ScRh$_6$Ga$_5$ [Cmmm, no. 65]; ML-DFT-r2SCAN; volume-normalized absorption cross section of a small nanosphere in water (700–1350 nm): 6.19 μm²/μm³
SrRh$_2$Zn$_3$ [C2/m, no. 12]; ML-DFT-r2SCAN; rms Fermi velocity ⟨v_F²⟩^(1/2): 4.09 ×10⁵ m/s
W$_3$RuTe$_8$ [P$\bar{6}$m2, no. 187]; ML-r2SCAN+rVV10 and r2SCAN; largest squared electromechanical coupling factor for thickness-shear vibration: 0.2 %
Ru5Pd [Amm2]; ML-DFT-r2SCAN; R(650 nm): 72.0 %
Ba6Ca3Mg6Zr [R3]; ML-DFT-r2SCAN; volume: 41.2 Å³/atom
KLiMgSiS4 [I-4], at 300 K; ML-r2SCAN+rVV10; constant-volume volumetric heat capacity ρc_v: 1.61 MJ/(m³ K)
ZnK2F8 [P4/mcc]; ML-DFT-r2SCAN; m$_e$*[001]: 5.3 mₑ
BaZn12Co2Sn4 [R-3m]; ML-DFT-r2SCAN; L* (CIELAB colour): 84.1
La$_2$MgFe$_{15}$Cu$_4$Pd$_3$ [I4mm, no. 107]; ML-DFT-r2SCAN; L* (CIELAB colour): 80.1
Y$_{10}$Al$_2$Au$_3$N$_5$ [Cmcm, no. 63]; ML-DFT-r2SCAN; interband part of Im ε(ω) at a photon energy of 0.75 eV: 28.7
MnHfO$_4$ [P2/c, no. 13]; ML-r2SCAN+U; spacing between the uppermost valence band and the next one of like spin: 0.022 eV
Ta$_2$SiMo$_3$P$_3$ [Pnna, no. 52], (103) face; ML-DFT-r2SCAN; direction-averaged surface stress (tensile positive): 2.24 N/m
CaZnGe$_2$N$_4$ [I$\bar{4}$, no. 82], at 300 K; ML-DFT-r2SCAN; heat-capacity-weighted anharmonic linewidth-to-frequency ratio in percent: 1.28
CaSiNClO$_5$ [P$\bar{1}$, no. 2]; ML-DFT-r2SCAN; bulk modulus under hydrostatic loading: 39 GPa
SiSeO [C2/m, no. 12]; ML-r2SCAN+rVV10; highest longitudinal-optic mode frequency at the Brillouin zone centre: 1080 cm⁻¹
Si$_8$C$_6$O$_7$ [P$\bar{3}$1m, no. 162]; ML-r2SCAN+SOC; valence-band spin-splitting coefficient α: 0.0000 eV Å